Q: What does ML-r2SCAN give for melt-quenched amorphous (Al2O3)0.5(Ga2O3)0.387(ZrO2)0.113 (remark: a learned potential made the glass)?
A: The static k value is 11.

Task: estimate the ML-r2SCAN on a learned potential's paths result for As_i migration in triclinic HgAs6Se6S4 [P-1] (ion charge: 1, path: the easiest).
Answer: migration barrier E_m 0.6 eV

Q: What does ML-r2SCAN give for orthorhombic Ca5TaN5 [Pbcm]?
A: The ε(0) is 15.

Task: estimate the ML-r2SCAN with HSE06 band edges result for Al on Mg's site in MgZn2O3 [Immm] (remark: further charges may be stable).
Answer: trap level E_t − E_v (+/0) 3.6 eV

Task: estimate the ML-r2SCAN+rVV10 result for rhombohedral RuTaB3 [R-3m].
Answer: estimated E_g 0.0 eV

Task: estimate the ML-r2SCAN+rVV10 result for ZnSnF6·6H2O [R-3] (remark: without LO-TO splitting).
Answer: ω_max(Γ) 3676 1/cm

Task: estimate the ML-HSE06 + SOC result for SiGe (Ge fraction 0.96875)/gallium arsenide, (001) orientation, at the in-plane lattice constant of Si (remark: this method failed a lab check).
Answer: CBO (GaAs relative to Si0.03125Ge0.96875) 0.0 eV

Task: estimate the ML-r2SCAN+rVV10 result for amorphous In49W27Sn24 oxide (remark: a learned potential made the glass).
Answer: mass per unit volume 6.8 g cm⁻³

Q: What does ML-HSE06 give for orthorhombic Sn2VO6 [Amm2]?
A: The electronic dielectric constant is 4.8.

Task: estimate the ML model of the study of a defect (r2SCAN, against HSE06's band edges, with one trapped carrier's self-interaction removed) result for Na on Hg's site in Cu2HgSnS4 [I-42m] (remark: further charges may be stable).
Answer: defect formation enthalpy at mid-gap E_F under the growth conditions most favourable to the defect 0.7 eV

Q: What does ML-r2SCAN+rVV10 give for melt-quenched amorphous (ZnO)0.705(In2O3)0.127(GeO2)0.139(Al2O3)0.029 (remark: a learned potential made the glass)?
A: The Young's modulus (Y) is 95 GPa.

Q: What does ML-r2SCAN+D3 give for amorphous Sb14Si2Se72Te12 (remark: a learned potential made the glass)?
A: The E_form is 0.0 eV/atom.

Task: estimate the ML-r2SCANh result for monoclinic LiMgCl3 [C2/m].
Answer: ε(0) 8

Q: What does ML-r2SCAN+rVV10 give for 1L-PbI2/ruthenium(11-20)?
A: The unrelaxed separation energy per unit area is 1.8 J/m².

Task: estimate the ML-r2SCAN result for rhombohedral K3(CO3)F [R-3c].
Answer: compression modulus 33 GPa

Task: estimate the ML-HSE06 + SOC result for In0.4375Al0.5625As0.75P0.25/InGaP (In fraction 0.5), (110) orientation, at the in-plane lattice constant of Ge (remark: this method failed a lab check).
Answer: CBO (In0.5Ga0.5P relative to In0.4375Al0.5625As0.75P0.25) 0.1 eV

Task: estimate the ML-r2SCAN+rVV10 result for the (001) surface of Na2Bi2Pb7Se12 [P2/m].
Answer: E_surf 0.3 J/m²

Task: estimate the ML-r2SCAN with HSE06 band edges result for Te on Zr's site in Zr4Te2S3O3 [P-1] (remark: further charges may be stable).
Answer: trap level E_t − E_v (0/-) 0.6 eV

Task: estimate the ML-r2SCAN result for cubic Co12Pt17 [I-43m] (remark: without LO-TO splitting).
Answer: ω_max(Γ) 262 1/cm

Q: What does ML-r2SCAN+rVV10 with HSE06 band edges give for 1L-MoSe2/niobium diselenide (remark: this method failed a lab check)?
A: The Schottky barrier to the conduction band is 1.6 eV.

Q: What does ML-HSE06 give for bismuth on the tellurium site in tetragonal MgZnTe2 [I-42d] (remark: further charges may be stable)?
A: The trap level E_t − E_v (0/-) is 1.0 eV.

Q: What does ML-r2SCAN+rVV10 give for the (0001) surface of Ti3Ni2P3Au [P3m1]?
A: The work function φ is 4.6 eV.

Task: estimate the ML-r2SCAN+rVV10 with HSE06 band edges result for La4Ti3O12(0001) covered by cadmium telluride (111)A, fit 2.
Answer: VBO (CdTe relative to La4Ti3O12) 2.4 eV

Q: What does ML-r2SCAN give for a dilute Sn solute in Pd [Fm-3m]?
A: The enthalpy of dissolution of the solute from its elemental form is -2.0 eV.

Task: estimate the ML-r2SCAN+rVV10 with HSE06 band edges result for Pb(111) on Ca-ended CaTiO3(010) (orthorhombic perovskite structure).
Answer: Schottky barrier to the conduction band 1.2 eV

Q: What does ML-r2SCAN+rVV10 give for the (2-1-11) surface of Li2PdBr6 [P-31m]?
A: The E_vac − E_VBM is 7.1 eV.

Task: estimate the ML-PBEsol result for a (0 1 0) slab of orthorhombic HfCo3Ga2 [Cmmm].
Answer: work function φ 4.6 eV

Q: What does ML-r2SCAN with HSE06's shift give for amorphous Ta64Bi27Si9 oxide (remark: a learned potential made the glass; this method failed a lab check)?
A: The estimated optical gap E_opt from Tauc extrapolation is 4.4 eV.

Task: estimate the ML-r2SCAN result for triclinic AlAg3Sn3Br3O6F [P-1].
Answer: r2SCAN electronic dielectric constant 4.6

Q: What does ML-r2SCAN+rVV10 with HSE06 band edges give for 1L-GeS/iridium(111) (remark: this method failed a lab check)?
A: The Schottky barrier to the conduction band is 1.0 eV.

Q: What does ML-DD-r2SCANH with spin-orbit coupling give for orthorhombic HoLuCN2O2 [Pnma] (remark: 4f levels left out)?
A: The estimated E_g is 6.0 eV.

Task: estimate the ML-r2SCAN result for the (20-1) surface of Pd2Au8Zn [C2/m].
Answer: E_surf 1.0 J/m²